Crystal  Space group  Functional  Estimated band gap Eg [eV]
KBiCdF6  P-31c  ML-HSE06  5.94
TlCdAlF6  P2  ML-HSE06  5.80